ML-RPBE gives the (100) face of ReTa₂P₂ in P4/mbm, no. 127 a DFT (RPBE) adsorption energy for H* of -0.74 eV.

an ML model of the study of adsorption in HSE06 (starting from r2SCAN's structures) predicts that the (010) face of ScSr₃As₃ in Cmce, no. 64 has an energy of adsorption of CO from the Heyd–Scuseria–Ernzerhof (HSE06) functional of -0.50 eV.

an ML model of the study of adsorption in HSE06 (starting from r2SCAN+rVV10's structures) predicts that the (201̄) face of BCu₈P₂ in C2/m, no. 12 has a H adsorption energy (HSE06) of -0.36 eV.

ML-r²SCAN predicts that the (010) face of SrCr₂O₁₂Sb₂ in P2₁/c, no. 14 has an E_ads(Cl) from r2SCAN of 0.62 eV.

ML-RPBE gives the (10-10) surface of Sr3CaSi8 in R32 a DFT (RPBE) adsorption energy for C* of 2.83 eV.

ML-RPBE gives the (0001) surface of NbRu8Rh19 in P3m1 a DFT (RPBE) adsorption energy for N* of -0.15 eV.

an ML model of the study of adsorption in HSE06+D4 (starting from r2SCAN's structures) predicts that the (101) surface of Li10Al6Co4Te15Se5 in C2 has an adsorption energy ΔE_O calculated with HSE06+D4 of 0.36 eV.

an ML model of the study of adsorption in HSE06+D4 (starting from r2SCAN's structures) gives the (0001) surface of TiNb2In2C2 in P63/mmc an adsorption energy ΔE_H calculated with HSE06+D4 of 0.06 eV.

ML-r²SCAN gives the (001) face of In₄ScY₅ in P4/mmm, no. 123 an E_ads(O) from r2SCAN of -3.42 eV.

ML-RPBE gives the (170) surface of Pd3CuGa in Cmcm a DFT (RPBE) adsorption energy for H* of -0.27 eV.

ML-RPBE predicts that the (001) surface of SrCa3Zr8Ti8As8C12 in P4/nmm has a DFT (RPBE) adsorption energy for N* of 0.82 eV.

ML-RPBE predicts that the (001) face of InTiY in P4/nmm, no. 129 has a DFT (RPBE) adsorption energy for H* of -0.11 eV.